Machine-learning estimates for possibly hypothetical materials (not calculations):

Within ML-DFT (r2SCAN), the (010) surface of Na4CaMgGe2O8 (Pbcn) (from the bulk band edges) is found to have an IP of 4.81 eV. Within ML-DFT (r2SCAN), BaMg3O4(011) (Aem2, no. 39) (from the bulk band edges) is found to have an IP of 4.06 eV. ordered PbTe0.5S0.5(10-14) (R-3m, no. 166) (from the bulk band edges) was studied in ML-DFT (r2SCAN), where its IP equals 4.46 eV. Within ML-hybrid DFT (HSE06), Pb2O3(10-14) (R-3, no. 148) (from the bulk band edges) is found to have an IP of 6.30 eV. CsAu(211) (Pm-3m, no. 221) (from the bulk band edges) was studied in ML-DFT (r2SCAN), where its IP equals 3.21 eV. Within ML-hybrid DFT (HSE06), TiGeO3(100) (I4/m, no. 87) (from the bulk band edges) is found to have an IP of 6.16 eV. The (001) surface of Na2LiGaI4 (P2/m) (from the bulk band edges) was studied in ML-DFT (r2SCAN), where its IP equals 5.11 eV. Within ML-DFT (r2SCAN), Y4Ga2O9(011) (P2_1/c, no. 14) (from the bulk band edges) is found to have an IP of 6.35 eV.